Predictions of a model fitted to DFT for possibly hypothetical materials (not simulated directly):

[ML-r2SCAN with hybrid band edges] amorphous Ti0.9In0.1O1.95 on GaN (remark: a learned potential made the glass; this method failed a lab check): conduction band offset (Ti0.9In0.1O1.95 relative to GaN) = 0.5 eV
[ML-r2SCAN with hybrid band edges] a-Sm0.9Ta0.1O1.6 in contact with Ge (remark: a learned potential made the glass; this method failed a lab check; 4f levels left out): conduction band offset (Sm0.9Ta0.1O1.6 relative to Ge) = 2.5 eV
[ML-r2SCAN with hybrid band edges] a-B0.9Al0.1O1.5 in contact with GaP (remark: a learned potential made the glass; this method failed a lab check): conduction band offset (B0.9Al0.1O1.5 relative to GaP) = 3.8 eV
[ML-r2SCAN with hybrid band edges] a-Ga0.7Hf0.3O1.65 in contact with Si3Ge (remark: a learned potential made the glass; this method failed a lab check): conduction band offset (Ga0.7Hf0.3O1.65 relative to Si3Ge) = 0.4 eV
[ML-r2SCAN with hybrid band edges] a-Ge0.7Ti0.3O2 in contact with 4H-SiC (remark: a learned potential made the glass; this method failed a lab check): conduction band offset (Ge0.7Ti0.3O2 relative to 4H-SiC) = 0.5 eV
[ML-r2SCAN with hybrid band edges] a-La0.8Zr0.2O1.6 in contact with InGaSb2 (remark: a learned potential made the glass; this method failed a lab check): conduction band offset (La0.8Zr0.2O1.6 relative to InGaSb2) = 2.9 eV
[ML-r2SCAN with hybrid band edges] amorphous Si0.9Al0.1O1.19N0.51 on 3C-SiC (remark: a learned potential made the glass; this method failed a lab check): conduction band offset (Si0.9Al0.1O1.19N0.51 relative to 3C-SiC) = 3.3 eV
[ML-r2SCAN with hybrid band edges] amorphous Al0.8Lu0.2O1.5 on 4H-SiC (remark: a learned potential made the glass; this method failed a lab check): conduction band offset (Al0.8Lu0.2O1.5 relative to 4H-SiC) = 0.9 eV
[ML-r2SCAN with hybrid band edges] a-In0.7Al0.3O0.91N0.39 in contact with GaN (remark: a learned potential made the glass; this method failed a lab check): conduction band offset (In0.7Al0.3O0.91N0.39 relative to GaN) = -1.1 eV
[ML-r2SCAN with hybrid band edges] a-Al0.5Sc0.5O1.29N0.14 in contact with Ge (remark: a learned potential made the glass; this method failed a lab check): conduction band offset (Al0.5Sc0.5O1.29N0.14 relative to Ge) = 2.6 eV
[ML-r2SCAN with hybrid band edges] amorphous Ac0.8Y0.2O1.5 on 4H-SiC (remark: a learned potential made the glass; this method failed a lab check): conduction band offset (Ac0.8Y0.2O1.5 relative to 4H-SiC) = -0.2 eV
[ML-r2SCAN with hybrid band edges] a-Ga0.6Zr0.4O1.24N0.31 in contact with GaN (remark: a learned potential made the glass; this method failed a lab check): conduction band offset (Ga0.6Zr0.4O1.24N0.31 relative to GaN) = 0.9 eV
[ML-r2SCAN with hybrid band edges] a-La0.7B0.3O1.5 in contact with GaN (remark: a learned potential made the glass; this method failed a lab check): conduction band offset (La0.7B0.3O1.5 relative to GaN) = 2.2 eV
[ML-r2SCAN with hybrid band edges] a-Ta0.8Nd0.2O2.3 in contact with InGaP2 (remark: a learned potential made the glass; this method failed a lab check; 4f levels left out): conduction band offset (Ta0.8Nd0.2O2.3 relative to InGaP2) = 1.4 eV
[ML-r2SCAN with hybrid band edges] amorphous Al0.9Si0.1N1.03 on monolayer MoTe2 (remark: a learned potential made the glass; this method failed a lab check): conduction band offset (Al0.9Si0.1N1.03 relative to MoTe2) = 1.1 eV
[ML-r2SCAN with hybrid band edges] amorphous Pa0.8Si0.2O1.46N0.63 on GaN (remark: a learned potential made the glass; this method failed a lab check): conduction band offset (Pa0.8Si0.2O1.46N0.63 relative to GaN) = 0.9 eV